# Surrogate-model predictions for possibly hypothetical materials (not simulated directly)

ML-r2SCAN+rVV10 with HSE06 band edges gives an arsenic atom occupying a selenium lattice site (AsSe) in InSe [P6_3/mmc, #194] (optimal growth conditions for forming the defect) (remark: further charges may be stable) a formation energy with Fermi level in mid gap of 0.87 eV.
an ML model of a learned potential predicts that amorphous S-Si-As (29 at.% Si and 25 at.% As, balance S) has a density of 2.29 g/cm³.